Surrogate-model predictions

{"formula": "Si", "case": "cobalt–platinum defect pair (Co_{i}–Pt_{Si})", "xc": "ML-estimated HSE", "binding energy of the complex (positive if bound) for Pt_{Si}^{0} + Co_{i}^{+1} → (Pt_{Si}–Co_{i})^{+1} [eV]": 0.63}
{"formula": "baddeleyite-type HfO2", "case": "copper–molybdenum defect pair (Cu_{i}–Mo_{Hf})", "xc": "ML-predicted HSE", "binding energy of the complex (positive if bound) for Mo_{Hf}^{-1} + Cu_{i}^{-1} → (Mo_{Hf}–Cu_{i})^{-2} [eV]": 0.53}
{"formula": "3C-SiC", "sg": "F-43m", "case": "Sr on Si's site next to interstitial Mn", "xc": "ML-estimated HSE", "binding energy of the complex (positive if bound) for neutral pair from neutral constituents [eV]": 3.16}
{"formula": "α-quartz SiO2", "sg": "P3221", "case": "tellurium–hafnium defect pair (TeO–HfSi)", "xc": "estimated HSE", "binding energy of the complex (positive if bound) for Hf_{Si}^{0} + Te_{O}^{0} → (Hf_{Si}–Te_{O})^{0} [eV]": 0.44}
{"formula": "Ge", "case": "tellurium–nitrogen defect pair (TeGe–NGe)", "xc": "ML-HSE", "binding energy of the complex (positive if bound) for N_{Ge}^{-1} + Te_{Ge}^{+2} → (N_{Ge}–Te_{Ge})^{+1} [eV]": 1.77}
{"formula": "theta-Al2O3", "case": "molybdenum–molybdenum defect pair (MoAl–MoAl)", "xc": "surrogate HSE", "binding energy of the complex (positive if bound) for Mo_{Al}^{+1} + Mo_{Al}^{+2} → (Mo_{Al}–Mo_{Al})^{+3} [eV]": -0.83}
{"formula": "wurtzite GaN", "sg": "P63mc", "case": "Zr on Ga's site next to Zr on Ga's site", "xc": "ML-predicted HSE", "binding energy of the complex (positive if bound) for Zr_{Ga}^{+1} + Zr_{Ga}^{+1} → (Zr_{Ga}–Zr_{Ga})^{+2} [eV]": -0.39}